Q: What does ML-r2SCAN with HSE06's shift give for glassy S$_{0.5}$Ge$_{0.35}$Nb$_{0.15}$ (remark: a learned potential made the glass; this method failed a lab check)?
A: The predicted Tauc bandgap E$_{g}$ is 1.2 eV.

Q: What does ML-r2SCAN with HSE06's shift give for glassy Ag$_{0.51}$Sb$_{0.49}$ (remark: a learned potential made the glass; this method failed a lab check)?
A: The predicted Tauc bandgap E$_{g}$ is 0.9 eV.

Task: estimate the ML-r2SCAN with HSE06's shift result for glassy aluminum strontium silicon oxynitride (Al$_{0.75}$Sr$_{0.14}$Si$_{0.11}$O$_{1.376}$N$_{0.072}$) (remark: a learned potential made the glass; this method failed a lab check).
Answer: predicted Tauc bandgap E$_{g}$ 5.4 eV

Q: What does ML-r2SCAN with HSE06's shift give for glassy Sn$_{0.86}$Zn$_{0.09}$Ga$_{0.05}$O$_{x}$ (remark: a learned potential made the glass; this method failed a lab check)?
A: The predicted Tauc bandgap E$_{g}$ is 2.2 eV.

Q: What does ML-r2SCAN with HSE06's shift give for amorphous Si81Na12Ti7 oxide (remark: a learned potential made the glass; this method failed a lab check)?
A: The predicted Tauc bandgap E$_{g}$ is 4.9 eV.

Q: What does ML-r2SCAN with HSE06's shift give for glassy La$_{0.81}$Hf$_{0.14}$Si$_{0.05}$O$_{x}$ (remark: a learned potential made the glass; this method failed a lab check)?
A: The predicted Tauc bandgap E$_{g}$ is 5.1 eV.

Q: What does ML-r2SCAN with HSE06's shift give for glassy Ge$_{0.37}$Se$_{0.37}$Te$_{0.26}$ (remark: a learned potential made the glass; this method failed a lab check)?
A: The predicted Tauc bandgap E$_{g}$ is 0.8 eV.

Task: estimate the ML-r2SCAN with HSE06's shift result for glassy Ti$_{0.5}$Si$_{0.33}$Ta$_{0.17}$O$_{x}$ (remark: a learned potential made the glass; this method failed a lab check).
Answer: predicted Tauc bandgap E$_{g}$ 4.4 eV

Q: What does ML-r2SCAN with HSE06's shift give for amorphous Si46Al29Y25 oxynitride with 13% N (remark: a learned potential made the glass; this method failed a lab check)?
A: The predicted Tauc bandgap E$_{g}$ is 5.5 eV.

Task: estimate the ML-r2SCAN with HSE06's shift result for glassy Te$_{0.46}$Ag$_{0.25}$S$_{0.23}$Ge$_{0.06}$ (remark: a learned potential made the glass; this method failed a lab check).
Answer: predicted Tauc bandgap E$_{g}$ 0.5 eV

Task: estimate the ML-r2SCAN with HSE06's shift result for glassy silicon boron oxynitride (Si$_{0.57}$B$_{0.43}$O$_{0.456}$N$_{0.886}$) (remark: a learned potential made the glass; this method failed a lab check).
Answer: predicted Tauc bandgap E$_{g}$ 4.6 eV

Task: estimate the ML-r2SCAN with HSE06's shift result for glassy Se$_{0.42}$Sb$_{0.37}$Ge$_{0.21}$ (remark: a learned potential made the glass; this method failed a lab check).
Answer: predicted Tauc bandgap E$_{g}$ 0.6 eV

Q: What does ML-r2SCAN with HSE06's shift give for glassy silicon boron oxynitride (Si$_{0.79}$B$_{0.21}$O$_{1.355}$N$_{0.36}$) (remark: a learned potential made the glass; this method failed a lab check)?
A: The predicted Tauc bandgap E$_{g}$ is 5.8 eV.

Q: What does ML-r2SCAN with HSE06's shift give for glassy Te$_{0.77}$Na$_{0.23}$O$_{x}$ (remark: a learned potential made the glass; this method failed a lab check)?
A: The predicted Tauc bandgap E$_{g}$ is 3.6 eV.

Q: What does ML-r2SCAN with HSE06's shift give for glassy yttrium aluminum oxide (Al/(Y+Al) = 0.08) (remark: a learned potential made the glass; this method failed a lab check)?
A: The predicted Tauc bandgap E$_{g}$ is 5.3 eV.

Task: estimate the ML-r2SCAN with HSE06's shift result for glassy Nb$_{0.38}$Zr$_{0.31}$Y$_{0.31}$O$_{x}$ (remark: a learned potential made the glass; this method failed a lab check).
Answer: predicted Tauc bandgap E$_{g}$ 4.5 eV

Q: What does ML-r2SCAN with HSE06's shift give for amorphous Co72Ni28 oxide (remark: a learned potential made the glass; this method failed a lab check)?
A: The predicted Tauc bandgap E$_{g}$ is 3.6 eV.

Task: estimate the ML-r2SCAN with HSE06's shift result for glassy Ge$_{0.47}$Te$_{0.29}$Sn$_{0.12}$S$_{0.12}$ (remark: a learned potential made the glass; this method failed a lab check).
Answer: predicted Tauc bandgap E$_{g}$ 0.4 eV

Q: What does ML-r2SCAN with HSE06's shift give for glassy Al$_{0.68}$Nb$_{0.32}$O$_{x}$ (remark: a learned potential made the glass; this method failed a lab check)?
A: The predicted Tauc bandgap E$_{g}$ is 4.4 eV.

Q: What does ML-r2SCAN with HSE06's shift give for glassy Te$_{0.39}$Ge$_{0.34}$S$_{0.27}$ (remark: a learned potential made the glass; this method failed a lab check)?
A: The predicted Tauc bandgap E$_{g}$ is 0.7 eV.

Task: estimate the ML-r2SCAN with HSE06's shift result for amorphous Cu66Fe34 oxynitride with 43% N (remark: a learned potential made the glass; this method failed a lab check).
Answer: predicted Tauc bandgap E$_{g}$ 2.6 eV

Q: What does ML-r2SCAN with HSE06's shift give for amorphous Y30Si28Lu26Hf16 oxide (remark: a learned potential made the glass; this method failed a lab check)?
A: The predicted Tauc bandgap E$_{g}$ is 5.8 eV.

Task: estimate the ML-r2SCAN with HSE06's shift result for glassy Ta$_{0.47}$Ti$_{0.46}$Bi$_{0.07}$O$_{x}$ (remark: a learned potential made the glass; this method failed a lab check).
Answer: predicted Tauc bandgap E$_{g}$ 4.2 eV

Task: estimate the ML-r2SCAN with HSE06's shift result for amorphous Hf70B22Pd8 oxide (remark: a learned potential made the glass; this method failed a lab check).
Answer: predicted Tauc bandgap E$_{g}$ 4.3 eV